crystal & theory & remark & result \\
\hline
β-Al1.25In0.25Ga0.5O3–β-AlGa0.5In0.5O3 heterointerface, coherently strained to (−201)-oriented β-In0.25Ga1.75O3 & an ML model of a dielectric-dependent hybrid+SOC & this method failed a lab check & barrier height for electrons going from β-Al1.25In0.25Ga0.5O3 to β-AlIn0.5Ga0.5O3 -0.4 eV \\
LaScO3–AgSbO3 heterointerface, coherently strained to (001)-oriented PbTiS3 & an ML model of a dielectric-dependent hybrid+SOC & this method failed a lab check & barrier height for electrons going from LaScO3 to AgSbO3 -4.0 eV \\
CaZr0.5Sn0.5O3/Sr0.5Pb0.5TiO3 on LaScO3(001) & an ML model of a dielectric-dependent hybrid+SOC & this method failed a lab check & barrier height for electrons going from CaZr0.5Sn0.5O3 to Sr0.5Pb0.5TiO3 -2.3 eV \\
SrZrO3/LaAlO3 on SrTiO3(001) & an ML model of a dielectric-dependent hybrid+SOC & this method failed a lab check & barrier height for electrons going from SrZrO3 to LaAlO3 -0.1 eV \\